Estimated by a model fitted to DFT

{"compound": "Pm-3m ZrIr3(110) on Pn-3m SiC2N4(100)", "method": "ML-estimated r2SCAN+rVV10", "remark": "this method failed a lab check: work of separation", "work of separation (WoS) [J m-2]": 1.3}
{"compound": "hexagonal V2AlC(0001)/rhombohedral Zr3O(0001)", "method": "ML-estimated r2SCAN+rVV10", "work of separation (WoS) [J m-2]": 4.6}